Throughout this document, values are a machine-learned model's estimates of what the named functional would produce, not calculations or measurements. Some random noise has been added.

System: vanadium on Al's site next to interstitial Cu in α-Al2O3 (R-3c); functional: ML-estimated hybrid DFT (HSE06); complex binding energy for neutral pair from neutral constituents (positive = bound): 1.2 eV.
Question: For a nickel–beryllium defect pair (Ni_i–Be_Ti) in rutile (TiO2), what is the binding energy (neutral pair from neutral constituents, energy cost of separating the pair) in ML-estimated hybrid DFT (HSE06)? Answer: about 4.9 eV.
The table lists the ML-estimated hybrid DFT (HSE06) complex binding energy (> 0 is attractive) for neutral defects for a pair made of a Cu interstitial and a vanadium interstitial in monoclinic zirconium oxide (P2₁/c, monoclinic) as 0.3 eV.
Next is a defect pair of copper at an interstitial site and zinc at an interstitial site in h-BN, where ML-estimated hybrid DFT (HSE06) puts the Eb for neutral defects (energy released on pairing) at about 2.4 eV.
In the ML-estimated hybrid DFT (HSE06) description of the first-neighbour pair formed by an adsorbed zirconium atom and one silver atom adsorbed on the sheet in 1L-MoSe₂, the pair stabilization energy (energy saved by combining two neutral defects into a neutral complex) is 2.5 eV.
In the ML-estimated hybrid DFT (HSE06) description of a Fe–H defect pair (Fe_Al–H_As) in zinc-blende aluminum arsenide (#216), the binding energy of the complex (neutral defects, isolated defects minus complex) is 0.6 eV.
ML-estimated hybrid DFT (HSE06) binding energy (positive if they attract) (between neutral defects) for a defect pair of a C dopant on a P site and a Be dopant on a Ga site in gallium phosphide (GaP): -0.2 eV.
Modelling interstitial Au next to interstitial Co in CuAu-I ordered InGaAs2 (P-4m2, an ordered alloy) with ML-estimated hybrid DFT (HSE06), one finds that the binding energy (positive if they attract) (between neutral defects) is about 0.9 eV.
The pairing energy for neutral pair from neutral constituents (positive = bound) obtained with ML-estimated hybrid DFT (HSE06) for a vacant oxygen site complexed with a gallium dopant on an yttrium site in cubic yttrium sesquioxide is about 0.9 eV.
Modelling Be(B)–Ni(B) in BN (F-43m, no. 216) with ML-estimated hybrid DFT (HSE06), one finds that the association energy for neutral pair from neutral constituents (energy cost of separating the pair) is 1.1 eV.
With the ML-estimated hybrid DFT (HSE06) functional, the binding energy of the complex for neutral pair from neutral constituents (energy cost of separating the pair) for a Fe(Ga)-N(i) pair in zinc-blende gallium monoarsenide (F-43m, #216) works out to about 1.5 eV.
Using ML-estimated hybrid DFT (HSE06), we find that the Eb (positive means attraction) for neutral defects for the Co–Au complex (Co_Sc–Au_Sc) in cubic Sc₂O₃ (Ia3̄, #206) is 0.52 eV.
Modelling Be_Ge-Ni_i in rutile germanium oxide with ML-estimated hybrid DFT (HSE06), one finds that the binding energy of the complex (energy cost of separating the pair) for neutral pair from neutral constituents is 5.6 eV.
With ML-estimated hybrid DFT (HSE06), the binding energy of the complex for neutral pair from neutral constituents (positive if bound) for the Cd_Al-As_O complex in alpha-Al₂O₃ is 1.89 eV.
Evaluating the pair binding energy for neutral pair from neutral constituents (isolated defects minus complex) for a V(As)-Ni(i) pair in zinc-blende GaAs with ML-estimated hybrid DFT (HSE06) gives 2.2 eV.
